Estimated by a model fitted to DFT

Formula; Functional; Remark; Work of separation [J/m2]
cubic strontium fluoride (111) covered by cubic silver bromide (100); surrogate r2SCAN+rVV10; -; 0.3
Fm-3m HfO2(110) on P41212 SiO2(100); surrogate r2SCAN+rVV10; -; 3
tetragonal AlInP₂ (001) [zincblende (100)] covered by hexagonal molybdenum monocarbide (101̄0); surrogate r2SCAN+rVV10; this method failed a lab check: work of separation; 1.5
cubic lithium selenide (110) covered by cubic FeNi₃ (110); surrogate r2SCAN+rVV10; this method failed a lab check: work of separation; 1.4
orthorhombic indium(I) iodide (010) covered by hexagonal rhenium (0001); surrogate r2SCAN+rVV10; this method failed a lab check: work of separation; 1.3
Zr-terminated strontium zirconate (101) (orthorhombic perovskite structure)–vanadium (110) interface; surrogate r2SCAN+rVV10; this method failed a lab check: a work of adhesion's change between two substrates; 2.2
beryllium aluminate (100) (olivine structure)–rhodium (001) interface; surrogate r2SCAN+rVV10; this method failed a lab check: a work of adhesion's change between two substrates; 2
chalcopyrite silver aluminum telluride (110) covered by NaCl-type indium monotelluride (111); surrogate r2SCAN+rVV10; this method failed a lab check: work of separation; 0.5
cubic barium oxide (100) covered by body-centered cubic vanadium (100); surrogate r2SCAN+rVV10; this method failed a lab check: work of separation; 1.1
NaCl-type lanthanum bismuthide (100) covered by cubic iridium (111); surrogate r2SCAN+rVV10; -; 2.6
tetragonal cobalt distannide (100) covered by tetragonal tin (110); surrogate r2SCAN+rVV10; -; 1.3
cubic ScPtSb (110) covered by fcc copper (111); surrogate r2SCAN+rVV10; this method failed a lab check: work of separation; 2.5
P-6m2 WC(10-10) on Pnma IrGe(011); surrogate r2SCAN+rVV10; -; 2.9
rhombohedral trinickel diselenide (101̄1) covered by face-centered cubic lead (100); surrogate r2SCAN+rVV10; -; 0.9
anti-ThCr2Si2-type Gd₂BiO₂ (101) covered by orthorhombic IrGe (001); surrogate r2SCAN+rVV10; -; 1.6
CsCl-type TiRe (100) covered by trigonal IrGe₄ (101̄0); surrogate r2SCAN+rVV10; -; 4.2
cubic indium arsenide (110) covered by tetragonal Ba₂ZnN₂ (110); surrogate r2SCAN+rVV10; -; 1
hexagonal carbon (0001) covered by cubic LaZn (110); surrogate r2SCAN+rVV10; -; 0.9
cubic CoGa (110) covered by α-Ti₃AlC₂ (0001); surrogate r2SCAN+rVV10; -; 4.4
rhombohedral perovskite LaCuO₃ (112̄0) covered by rhombohedral Ti₅Al₂C₃ (0001); surrogate r2SCAN+rVV10; -; 7.3
cubic magnesium germanide (110) covered by cubic beryllium selenide (110); surrogate r2SCAN+rVV10; -; 0.4
Pm-3n W(100) on P-3m1 Nd2O2S(0001); surrogate r2SCAN+rVV10; this method failed a lab check: work of separation; 2.1
cubic thorium mononitride (100) covered by tetragonal tetrapalladium sulfide (001); surrogate r2SCAN+rVV10; -; 3.9
tetragonal BaZrN₂ (001) covered by cubic YPd₃ (111); surrogate r2SCAN+rVV10; this method failed a lab check: work of separation; 1.2
P4/mbm Mo3B2(201) on Pm-3m YZn(110); surrogate r2SCAN+rVV10; -; 3.6
Cmcm ZrSi2(010) on Fdd2 Sr3As4(110); surrogate r2SCAN+rVV10; this method failed a lab check: work of separation; 1.7
K-terminated potassium magnesium fluoride (001) (cubic perovskite structure)–aluminum (111) interface; surrogate r2SCAN+rVV10; this method failed a lab check: a work of adhesion's change between two substrates; 0.3
L12 TmIn₃ (100) covered by rhombohedral bismuth (0001); surrogate r2SCAN+rVV10; -; 0.9
tetragonal V₈N (110) covered by cubic SrMg (110); surrogate r2SCAN+rVV10; -; 2.1
cubic beryllium sulfide (110) covered by tetragonal Ti₅Se₄ (100); surrogate r2SCAN+rVV10; this method failed a lab check: work of separation; 0.8
tetragonal Zr₃GeO₈ (001) covered by β-Co (100); surrogate r2SCAN+rVV10; this method failed a lab check: work of separation; 1.8
Im-3m Mo(110) on P3121 B2O3(01-11); surrogate r2SCAN+rVV10; this method failed a lab check: work of separation; 0.8